Y3Ni4Cu4C3 [I4/mmm], Cu and Ni on each other's sites, charge: 0 by ML-r2SCAN meta-GGA -> energy required to interchange two atoms on nearby lattice sites 0.36 eV
SnO2 [P3221], O and Sn on each other's sites, charge: 0 by ML-r2SCAN meta-GGA -> energy required to interchange two atoms on nearby lattice sites 7.85 eV